Estimates for ideal, clean interfaces

Within ML-r²SCAN+rVV10, a LuMg(100) (Pm-3m)/TiAl(001) (P4/mmm) junction is found to have an interface separation energy of 2.84 J/m².
Within ML-r²SCAN+rVV10, a BaPd(010) (Cmcm)/VNi3(101) (I4/mmm) junction is found to have an interface separation energy of 2.31 J/m².
a WSi2(101) (I4/mmm)/BaBr2(001) (Pnma) junction was studied in ML-r²SCAN+rVV10 (remark: this method failed a lab check: work of separation), where its interface separation energy equals 0.44 J/m².
a RuSi(110) (P213)/Ca3AsN(100) (Pnma) junction was studied in ML-r²SCAN+rVV10, where its interface separation energy equals 2.23 J/m².
Within ML-r²SCAN+rVV10, a ThCl4(001) (I41/amd)/Sr2TiO4(001) (I4/mmm) junction is found to have an interface separation energy of 0.85 J/m².
Pm-3m PrB6(111) on I41md NbP(101) was studied in ML-r²SCAN+rVV10, where its interface separation energy equals 1.95 J/m².
Within ML-r²SCAN+rVV10, a TaB2(0001) (P6/mmm)/Ti6Ge5(110) (Ibam) junction is found to have an interface separation energy of 4.67 J/m².
an Ag(100) (Fm-3m)/ZnSnP2(100) (I-42d) junction was studied in ML-r²SCAN+rVV10 (remark: this method failed a lab check: work of separation), where its interface separation energy equals 1.22 J/m².